Machine-learning estimates, not calculations

ML-estimated HSE06 gives the Fe interstitial in the first coordination shell of substitutional Zn on the Si site in silicon a defect-pair binding energy for Zn_Si(-1) + Fe_i(+1) → Zn_Si–Fe_i(0) of 1.3 eV. surrogate HSE06 predicts that a single F atom replacing C immediately neighbouring Mg occupying one C site in 4H-SiC has a binding energy (attraction positive) for F_C(+1) + Mg_C(-2) → F_C–Mg_C(-1) of 2.45 eV. ML-estimated HSE06 predicts that the 1NN complex of B on the Hf sublattice with Nb substituting for Hf in baddeleyite-type HfO2 has a binding energy associated with B_Hf(-1) + Nb_Hf(+1) → B_Hf–Nb_Hf(0) of 0.6 eV. surrogate HSE06 predicts that the Y_Hf substitutional defect paired with a single Ti atom replacing Zr at nearest-neighbour distance in HfZrO4 [Pc] (an ordered alloy) has a charge-neutral pair binding energy of 0.26 eV. ML-estimated HSE06 gives a single Cr interstitial immediately neighbouring an interstitial Li atom in zinc-blende ZnTe a binding energy (positive if they attract) (between neutral defects) of 0.25 eV. ML-predicted HSE06 predicts that a nearest-neighbor pair of a H_i interstitial and In substituting for C in diamond has a binding energy with pair and constituents neutral of 3.16 eV. ML-HSE06 predicts that the Ta_Al substitutional defect and a single Re atom replacing Al side by side in wurtzite AlN (remark: shallow levels aren't counted) has a CBM-referenced depth of ε(-1/-2) of 0.13 eV. ML-estimated HSE06 gives a single Zn atom replacing Zr as a nearest neighbour of Ge at a site normally held by Zr in monoclinic ZrO2 (remark: shallow levels aren't counted) a transition level above valence band (+1/0) of 0.62 eV. surrogate r2SCAN gives P interstitial carrying total charge -1 in ZnSe [F-43m] (zinc-blende) a migration energy of 0.8 eV. surrogate HSE06 gives the nearest-neighbour pair of one Li atom in an interstitial position and an extra Li atom between lattice sites in bixbyite In2O3 a binding energy (positive if they attract) (Li_i(+1) + Li_i(+1) → Li_i–Li_i(+2)) of -0.2 eV. ML-estimated HSE06 gives a single Ta atom replacing Ga next to Ni at an interstitial site in wurtzite GaN [P63mc] a binding energy, neutral complex from neutral partners of 0.56 eV. ML-predicted HSE06 predicts that the B_Si-In_Si pair in orthorhombic Si2N2O (remark: shallow levels aren't counted) has a -1/-2 ionization level above the VBM of 2.24 eV. ML-predicted HSE06 gives Hf on In's site next to interstitial O in zinc-blende InP a E_B (neutral) of 0.39 eV. surrogate HSE06 predicts that a Ni_i interstitial beside Ge on the Al site in zinc-blende AlAs has a binding energy (positive if they attract) (Ge_Al(+1) + Ni_i(0) → Ge_Al–Ni_i(+1)) of 0.07 eV. ML-estimated HSE06 predicts that the nearest-neighbour configuration of one Fe atom in an interstitial position and Ba occupying one Si site in α-quartz SiO2 (remark: shallow levels aren't counted) has a -1/-2 ionization level above the VBM of 6.74 eV. estimated HSE06 gives Zn on the Si sublattice adjacent to Fe occupying one Hf site in hafnon, HfSiO4 a binding energy for Fe_Hf(0) + Zn_Si(-1) → Fe_Hf–Zn_Si(-1) of 0.77 eV. ML-estimated HSE06 hybrid DFT predicts that migration of the vanadium interstitial in fluorite-type calcium fluoride [Fm-3m, #225] (neutral charge state) has a migration barrier of 1.45 eV. surrogate r2SCAN predicts that Fe_Sn bound to a nearest-neighbour Sn vacancy in the -5 charge state in SnO2 [P42/mnm] (rutile) has a migration barrier of 2.14 eV. ML-estimated HSE06 predicts that As on N's site next to interstitial Li in h-BN [P63/mmc] has a binding energy associated with As_N(+1) + Li_i(+1) → As_N–Li_i(+2) of -0.65 eV. ML-estimated HSE06 gives interstitial Co next to interstitial H in zinc-blende GaAs a binding energy when E_F lies at the conduction band's bottom of 0.87 eV. estimated HSE06 gives a complex of substitutional W on the In sublattice and Zr replacing a Ga atom in InGaZnO4 [P2/m] (an ordered alloy) (remark: shallow levels aren't counted) a thermodynamic charge transition level (+4/+3) from the valence band of 1.82 eV. estimated HSE06 predicts that B substituting for Ti and Li substituting for Ti on neighbouring sites in anatase TiO2 has an energy released by the reaction B_Ti(-1) + Li_Ti(+1) → B_Ti–Li_Ti(0) of 1.1 eV. surrogate HSE06 predicts that Mg on La's site next to interstitial Li in hexagonal La2O3 has a binding energy (positive if they attract) (Mg_La(-1) + Li_i(+1) → Mg_La–Li_i(0)) of 0.64 eV. ML-HSE06 gives a nearest-neighbor pair of sodium substituting for zinc and iron on the zinc site in B4 ZnO a complex binding energy for total charge +1 of 1.11 eV. ML-predicted HSE06 gives a nearest-neighbor pair of Ti replacing a W atom and Al on the W site in bulk 2H-WSe2 an energy released by the reaction Al_W(-1) + Ti_W(-1) → Al_W–Ti_W(-2) of -0.13 eV. ML-HSE06 gives an interstitial Na atom as a nearest neighbour of the P_Al substitutional defect in α-Al2O3 (remark: shallow levels aren't counted) a -1/-3 level, VBM-referenced of 6.84 eV. surrogate HSE06 gives Ga at a site normally held by Sb immediately neighbouring substitutional Fe on the Ga site in zinc-blende GaSb [F-43m] (remark: shallow levels aren't counted) a ε(-1/-2) above the valence band maximum of 0.53 eV. surrogate r2SCAN gives Sn migration by the interstitial mechanism in ZnS [F-43m] (zinc-blende, charge +2) a migration energy of 1.03 eV. ML-predicted HSE06 predicts that the K_Si-Sc_Si pair in zinc-blende SiGe (an ordered alloy) has a binding energy in the neutral charge state of 0.74 eV.